{"formula": "Ge22As28Se50 glass (at.%)", "xc": "ML-r2SCAN with HSE06's shift", "remark": "a learned potential made the glass; this method failed a lab check", "estimated Tauc gap [eV]": 1.37}
{"formula": "TeO2–Lu2O3 glass (76.5 mol% TeO2, 23.5 mol% Lu2O3)", "xc": "ML-r2SCAN with HSE06's shift", "remark": "a learned potential made the glass; this method failed a lab check", "estimated Tauc gap [eV]": 3.79}
{"formula": "Lu2O3–PbO–Al2O3–Bi2O3 glass (39.2 mol% Lu2O3, 40 mol% PbO, 12.8 mol% Al2O3, 8 mol% Bi2O3)", "xc": "ML-r2SCAN with HSE06's shift", "remark": "a learned potential made the glass; this method failed a lab check", "estimated Tauc gap [eV]": 3.28}
{"formula": "amorphous Ge24Se61Te15", "xc": "ML-r2SCAN with HSE06's shift", "remark": "a learned potential made the glass; this method failed a lab check", "estimated Tauc gap [eV]": 1.41}
{"formula": "amorphous La69Nb31 oxide", "xc": "ML-r2SCAN with HSE06's shift", "remark": "a learned potential made the glass; this method failed a lab check", "estimated Tauc gap [eV]": 4.70}
{"formula": "SiO2–B2O3–CaO glass (69.6 mol% SiO2, 24.2 mol% B2O3, 6.2 mol% CaO)", "xc": "ML-r2SCAN with HSE06's shift", "remark": "a learned potential made the glass; this method failed a lab check", "estimated Tauc gap [eV]": 7.71}
{"formula": "Sn21As54Te25 glass (at.%)", "xc": "ML-r2SCAN with HSE06's shift", "remark": "a learned potential made the glass; this method failed a lab check", "estimated Tauc gap [eV]": 0.31}
{"formula": "Si0.84Zr0.16O1.56N0.3 glass", "xc": "ML-r2SCAN with HSE06's shift", "remark": "a learned potential made the glass; this method failed a lab check", "estimated Tauc gap [eV]": 4.73}
{"formula": "SiO2–Al2O3–B2O3 glass (88.9 mol% SiO2, 5.6 mol% Al2O3, 5.6 mol% B2O3)", "xc": "ML-r2SCAN with HSE06's shift", "remark": "a learned potential made the glass; this method failed a lab check", "estimated Tauc gap [eV]": 7.60}
{"formula": "Ti13P3Se82S2 glass (at.%)", "xc": "ML-r2SCAN with HSE06's shift", "remark": "a learned potential made the glass; this method failed a lab check", "estimated Tauc gap [eV]": 1.40}
{"formula": "amorphous Ge56Sb12In17Te15", "xc": "ML-r2SCAN with HSE06's shift", "remark": "a learned potential made the glass; this method failed a lab check", "estimated Tauc gap [eV]": 0.27}
{"formula": "TeO2-TiO2 glass (molar ratio 78:22)", "xc": "ML-r2SCAN with HSE06's shift", "remark": "a learned potential made the glass; this method failed a lab check", "estimated Tauc gap [eV]": 3.54}
{"formula": "SiO2–Al2O3–Na2O glass (72.6 mol% SiO2, 14.6 mol% Al2O3, 12.7 mol% Na2O)", "xc": "ML-r2SCAN with HSE06's shift", "remark": "a learned potential made the glass; this method failed a lab check", "estimated Tauc gap [eV]": 6.38}
{"formula": "amorphous Ti60La36Si4 oxynitride with 23% N", "xc": "ML-r2SCAN with HSE06's shift", "remark": "a learned potential made the glass; this method failed a lab check", "estimated Tauc gap [eV]": 3.52}
{"formula": "Si0.61Ge0.39O1.24N0.51 glass", "xc": "ML-r2SCAN with HSE06's shift", "remark": "a learned potential made the glass; this method failed a lab check", "estimated Tauc gap [eV]": 4.43}
{"formula": "SiO2–SrO–ZrO2–Al2O3 glass (51 mol% SiO2, 26 mol% SrO, 18.8 mol% ZrO2, 4.2 mol% Al2O3)", "xc": "ML-r2SCAN with HSE06's shift", "remark": "a learned potential made the glass; this method failed a lab check", "estimated Tauc gap [eV]": 5.84}
{"formula": "amorphous As24Ge11Se61S4", "xc": "ML-r2SCAN with HSE06's shift", "remark": "a learned potential made the glass; this method failed a lab check", "estimated Tauc gap [eV]": 1.72}
{"formula": "ZrO2–WO3 glass (72 mol% ZrO2, 28 mol% WO3)", "xc": "ML-r2SCAN with HSE06's shift", "remark": "a learned potential made the glass; this method failed a lab check", "estimated Tauc gap [eV]": 4.19}
{"formula": "Ga20S20Se30Te30 glass", "xc": "ML-r2SCAN with HSE06's shift", "remark": "a learned potential made the glass; this method failed a lab check", "estimated Tauc gap [eV]": 0.83}
{"formula": "Sb4Te57Se39 glass (at.%)", "xc": "ML-r2SCAN with HSE06's shift", "remark": "a learned potential made the glass; this method failed a lab check", "estimated Tauc gap [eV]": 0.61}
{"formula": "Hf25Sb6Te54Se15 glass (at.%)", "xc": "ML-r2SCAN with HSE06's shift", "remark": "a learned potential made the glass; this method failed a lab check", "estimated Tauc gap [eV]": 1.23}
{"formula": "amorphous Sb22Ge37Te41", "xc": "ML-r2SCAN with HSE06's shift", "remark": "a learned potential made the glass; this method failed a lab check", "estimated Tauc gap [eV]": 0.35}
{"formula": "amorphous Sn62Mg23Si15 oxide", "xc": "ML-r2SCAN with HSE06's shift", "remark": "a learned potential made the glass; this method failed a lab check", "estimated Tauc gap [eV]": 2.93}
{"formula": "B2O3–BaO–Al2O3 glass (48.5 mol% B2O3, 46.2 mol% BaO, 5.4 mol% Al2O3)", "xc": "ML-r2SCAN with HSE06's shift", "remark": "a learned potential made the glass; this method failed a lab check", "estimated Tauc gap [eV]": 6.35}
{"formula": "SiO2–Al2O3–B2O3–Li2O glass (74.2 mol% SiO2, 13.8 mol% Al2O3, 7.5 mol% B2O3, 4.4 mol% Li2O)", "xc": "ML-r2SCAN with HSE06's shift", "remark": "a learned potential made the glass; this method failed a lab check", "estimated Tauc gap [eV]": 7.04}
{"formula": "Si0.69Zr0.13Ba0.1La0.08O1.31N0.37 glass", "xc": "ML-r2SCAN with HSE06's shift", "remark": "a learned potential made the glass; this method failed a lab check", "estimated Tauc gap [eV]": 4.52}
{"formula": "amorphous Al73Ba27 oxide", "xc": "ML-r2SCAN with HSE06's shift", "remark": "a learned potential made the glass; this method failed a lab check", "estimated Tauc gap [eV]": 5.44}
{"formula": "Ge7As18Se75 glass (at.%)", "xc": "ML-r2SCAN with HSE06's shift", "remark": "a learned potential made the glass; this method failed a lab check", "estimated Tauc gap [eV]": 1.62}
{"formula": "In14Ge36Te50 glass (at.%)", "xc": "ML-r2SCAN with HSE06's shift", "remark": "a learned potential made the glass; this method failed a lab check", "estimated Tauc gap [eV]": 0.37}
{"formula": "TiO2–WO3 glass (86 mol% TiO2, 14 mol% WO3)", "xc": "ML-r2SCAN with HSE06's shift", "remark": "a learned potential made the glass; this method failed a lab check", "estimated Tauc gap [eV]": 3.95}
{"formula": "Ga2O3–ZrO2 glass (35.1 mol% Ga2O3, 64.9 mol% ZrO2)", "xc": "ML-r2SCAN with HSE06's shift", "remark": "a learned potential made the glass; this method failed a lab check", "estimated Tauc gap [eV]": 4.93}
{"formula": "SiO2–ZnO–MgO glass (77 mol% SiO2, 12 mol% ZnO, 11 mol% MgO)", "xc": "ML-r2SCAN with HSE06's shift", "remark": "a learned potential made the glass; this method failed a lab check", "estimated Tauc gap [eV]": 5.54}